Os (0001)/fluorite-type CdF2 (111) was studied in ML-r²SCAN+rVV10 (remark: this method failed a lab check), where its interfacial cleavage energy equals 1.0 J/m^2.
TiN (001)/calcite-type CaCO3 (10−14) was studied in ML-r²SCAN+rVV10 (remark: this method failed a lab check), where its interfacial cleavage energy equals 0.7 J/m^2.
Within ML-r²SCAN+rVV10, Ru (0001)/Ta-terminated ε-Fe2N-type Ta2N (0001) (remark: this method failed a lab check) is found to have an interfacial cleavage energy of 6.3 J/m^2.
Within ML-r²SCAN+rVV10, CuAu(101) on RuO2(100) (rutile structure) (remark: this method failed a lab check) is found to have an interfacial cleavage energy of 1.5 J/m^2.
CuAu(101) on RuO2(110) (rutile structure) was studied in ML-r²SCAN+rVV10 (remark: this method failed a lab check), where its interfacial cleavage energy equals 1.6 J/m^2.
Within ML-r²SCAN+rVV10, Ni (111)/wurtzite-type ZnO (10−10) (remark: this method failed a lab check) is found to have an interfacial cleavage energy of 1.9 J/m^2.
Pt(001) on NiGe(210) (MnP structure) was studied in ML-r²SCAN+rVV10 (remark: this method failed a lab check), where its interfacial cleavage energy equals 3.6 J/m^2.
NiAl (110)/Fe2P-type Pd2Si (11−21) was studied in ML-r²SCAN+rVV10 (remark: this method failed a lab check), where its interfacial cleavage energy equals 3.0 J/m^2.
Within ML-r²SCAN+rVV10, Pd(001) on B-ended ZrB2(0001) (aluminium diboride structure) (remark: this method failed a lab check) is found to have an interfacial cleavage energy of 4.9 J/m^2.
NiAl (110)/Ta-terminated TaN (0001) (ε-TaN type) was studied in ML-r²SCAN+rVV10 (remark: this method failed a lab check), where its interfacial cleavage energy equals 4.9 J/m^2.
Within ML-r²SCAN+rVV10, CuPd (110)/GeO2 (110) (rutile type) (remark: this method failed a lab check) is found to have an interfacial cleavage energy of 1.3 J/m^2.
Within ML-r²SCAN+rVV10, Co (0001)/antifluorite-type Na2O (111) (remark: this method failed a lab check) is found to have an interfacial cleavage energy of 0.6 J/m^2.
Pb (001)/CrB-type TaB (101) was studied in ML-r²SCAN+rVV10 (remark: this method failed a lab check), where its interfacial cleavage energy equals 1.8 J/m^2.
Ni(111) on Ta2Si(101) (CuAl2 structure) was studied in ML-r²SCAN+rVV10 (remark: this method failed a lab check), where its interfacial cleavage energy equals 4.7 J/m^2.
AgMg(110) on N-ended Ta2N(0001) (ε-Fe2N structure) was studied in ML-r²SCAN+rVV10 (remark: this method failed a lab check), where its interfacial cleavage energy equals 1.8 J/m^2.
Ca (111)/Pb-terminated tetragonal perovskite-type PbTiO3 (100) was studied in ML-r²SCAN+rVV10 (remark: this method failed a lab check), where its interfacial cleavage energy equals 1.3 J/m^2.